Rough figures, taken from calculations and perturbed at random

Q: What does approximate HSE06 give for an O vacancy beside Al in place of one Si atom in sinoite (Si2N2O)?
A: The transition level above valence band (+1/-1) is 1.71 eV.